| Crystal | Symmetry | Case | Functional | Remark | Result |
|---|---|---|---|---|---|
| monoclinic Sc2ThHfLi2S8 | P2_1/m, #11 | at 300 K | ML-r²SCAN+rVV10 | - | κ_lat without phonon-isotope scattering 3.12 W/m-K |
| N-doped Rh at 450 K | - | - | ML-DFT-r2SCAN | - | grain boundary segregation free energy -0.94 eV |
| orthorhombic ULiO3Br | Imma, #74 | pair of Li_Br and Br_Li antisite defects, charge: 0 | ML-DFT-r2SCAN | - | antisite pair formation energy (nearby sites) 2.27 eV |
| orthorhombic Sc2NiS4 | Imma, #74 | (011) facet, from the bulk band edges | ML-r²SCAN+U | - | ionization potential (IP) 5.71 eV |
| Ca0.5Ba0.5TiO3/Ba0.5Pb0.5Zr0.5Ge0.5O3 interface, pseudomorphic on BaSn0.5Ti0.5O3(001) | - | - | an ML model of a dielectric-dependent hybrid + SOC | this method failed a lab check | valence band lineup (Ba0.5Ca0.5TiO3 measured from Ba0.5Pb0.5Zr0.5Ge0.5O3) -0.26 eV |
| monoclinic Sc4AsP2Se | P2/m, #10 | - | ML-GW (G₀W₀@HSE06) | - | predicted energy gap 0.35 eV |
| orthorhombic Ni2In3Hf3Se12 | Cmm2, #35 | H_{i} | an ML model of the study of a defect (r²SCAN+rVV10, against HSE06's band edges) | further charges may be stable | energy of formation of the defect with the Fermi energy at the gap centre, in the growth limit that favours it 1.08 eV |
| monoclinic Ti2Ca2O5Se2 | C2/m, #12 | temperature: 300 | ML-DFT-r2SCAN | - | mean κ_lat at 300 K with no phonon–isotope scattering (r2SCAN phonon BTE) 4.4 W/m-K |
| tetragonal thorium oxysulfide (001)/α-CdP2(100) heterointerface | - | - | ML-r²SCAN+rVV10 with HSE06 band edges | - | valence band lineup (ThOS measured from CdP2) -1.44 eV |
| monoclinic PaLiNa2S4 | P2/m, #10 | Ce_{Na} | ML-r²SCAN with HSE06 band edges | further charges may be stable | (0/−1) defect level above the top of the valence band 2.68 eV |
| tetragonal Lu2Ba3O6 | I4/mmm, #139 | Al_{i} | an ML model of the study of a defect (r²SCAN, against HSE06's band edges) | further charges may be stable | energy of formation of the defect with the Fermi energy at the gap centre, in the growth limit that favours it -1.02 eV |
| Al2WSe4 | P-3m1 | - | ML-r²SCAN+rVV10 | - | predicted energy gap 0.93 eV |
| orthorhombic Sn3ZnO4 | P2_12_12, #18 | - | ML-r²SCAN+U | - | modulus of elasticity in shear 18.5 GPa |
| In0.75Ga0.25As0.4375P0.5625/Ga0.4375Al0.5625As interface, pseudomorphic on GaAs(001) | - | - | ML-HSE06 + SOC | this method failed a lab check | valence band lineup (In0.75Ga0.25As0.4375P0.5625 measured from Al0.5625Ga0.4375As) 0.24 eV |
| amorphous Si47Ge3Se50 | - | - | ML-r²SCAN+rVV10 | a learned potential made the glass | Young's modulus of elasticity 30.1 GPa |
| amorphous As19In63Te18 | - | - | ML-r²SCAN+rVV10 | a learned potential made the glass | Young's modulus of elasticity 39.2 GPa |
| amorphous Si8Ge8Te64Se20 | - | - | ML-r²SCAN+D3 | a learned potential made the glass | formation energy 0.00 eV atom⁻¹ |
| hexagonal strontium(0001) contact on tetragonal iron(II) fluoride (110) | - | - | ML-r²SCAN+rVV10 with HSE06 band edges | this method failed a lab check | electron injection barrier 1.44 eV |
| fcc aluminum(100) contact on rhombohedral calcium uranate (01-12) | - | - | ML-r²SCAN+rVV10 with HSE06 band edges | this method failed a lab check | electron injection barrier 0.55 eV |
| cubic calcium oxide (100)/monoclinic AlGa3N4(010) [wurtzite (11-20)] heterointerface, coincidence cell 2 | - | - | ML-r²SCAN+rVV10 with HSE06 band edges | - | valence band lineup (CaO measured from AlGa3N4) -0.92 eV |
| tetragonal In2Ba4Te2Se5 | P4/mbm, #127 | Mg_{In} | an ML model of the study of a defect (r²SCAN+rVV10, against HSE06's band edges, with one trapped carrier's self-interaction removed) | further charges may be stable | energy of formation of the defect with the Fermi energy at the gap centre, in the growth limit that favours it -0.09 eV |
| monoclinic W2HfSO7 | Cc, #9 | (010) facet, from the bulk band edges | ML-DFT-HSE06 | - | ionization potential (IP) 7.70 eV |
| tetragonal TmLiO2 | I4_1/amd, #141 | N_{O}, in the growth that favours it most | ML-r²SCAN with HSE06 band edges | further charges may be stable | formation energy (EF = Eg/2) 1.24 eV |
| TiVRuSn | F-43m | - | ML-DFT-r2SCAN | - | electrical resistivity at 300 K 78 μΩ cm |
| cubic LaMg2(111) contact on tetragonal AlGaAs2(100) [zincblende (110)] | - | - | ML-r²SCAN+rVV10 with HSE06 band edges | this method failed a lab check | electron injection barrier 0.79 eV |
| ZrRuSn | F-43m | neutral Ru vacancy, Ru-rich | ML-DFT-r2SCAN | - | energy of formation 0.93 eV |
| Ca6TeS6F6 | R-3 | - | ML-DFT-r2SCAN | - | modulus of elasticity in shear 29.4 GPa |
| monoclinic WSbAsSe2 | P2_1, #4 | - | ML-DFT-r2SCAN | - | E_f -0.33 eV atom⁻¹ |
| amorphous Fe50Hf38B12 | - | - | ML-DFT-r2SCAN | a learned potential made the glass | formation energy -0.04 eV atom⁻¹ |
| Al0.4375In0.5625P/Zn0.6875Hg0.3125S interface, pseudomorphic on GaAs(001) | - | - | ML-HSE06 + SOC | this method failed a lab check | conduction band lineup (Hg0.3125Zn0.6875S measured from In0.5625Al0.4375P) -0.67 eV |
| β-Ga1.5Al0.5O3/β-Al0.25In0.25Ga1.5O3 interface, pseudomorphic on β-AlGaO3(010) | - | - | an ML model of a dielectric-dependent hybrid + SOC | this method failed a lab check | valence band lineup (β-Al0.5Ga1.5O3 measured from β-Al0.25In0.25Ga1.5O3) 0.01 eV |
| orthorhombic CuSrAs2 | Cmcm, #63 | - | ML-DFT-r2SCAN | - | ωp 5.51 eV |